formula; space group; system; method; remark; result
Cs2PoCl6; Fm-3m, No. 225; -; ML-HSE06 hybrid DFT; -; estimated energy gap 3.96 eV
amorphous (Y2O3)0.302(Al2O3)0.286(TiO2)0.413; -; -; ML-r²SCAN+rVV10; a learned potential made the glass; density ρ 4.23 g/cc
AlVO4; I4_1/a, No. 88; migration of the Al vacancy, ion charge: 3, path: the easiest; ML-HSE06 on a learned potential's paths; -; activation energy for migration 1.84 eV
Zn3SnGeAs6(22-1) surface; C2/c, No. 15; from the bulk band edges; ML-HSE06 hybrid DFT; -; IP 5.11 eV
SmPaO4; I4_1/amd, No. 141; -; ML-HSE06 hybrid DFT; 4f levels left out; estimated energy gap 4.50 eV
BeSi2Ni21As6; C2/m, No. 12; -; ML-r2SCAN meta-GGA; -; estimated energy gap 0.00 eV
amorphous Al61Si34Co5 oxide; -; -; ML-r²SCAN+rVV10; a learned potential made the glass; Young's modulus (Y) 113 GPa
LiInSe2(211) surface; I-42d, No. 122; from the bulk band edges; ML-r2SCAN meta-GGA; -; IP 6.31 eV
Ba3USb2O9; P6_3/mmc, No. 194; -; ML-r²SCAN+U; -; electron effective mass 13.5 m0
Nb4GaAlC2; P-6m2; (0001) surface; ML-r2SCAN meta-GGA; -; workfunction 4.52 eV
monolayer GaS on PtTe; -; -; ML-r²SCAN+rVV10; -; unrelaxed interfacial cleavage energy 0.26 J/m²
monolayer TiS3 on Cd(0001); -; -; ML-r²SCAN+rVV10 with HSE06 band edges; this method failed a lab check; ΦBn 0.17 eV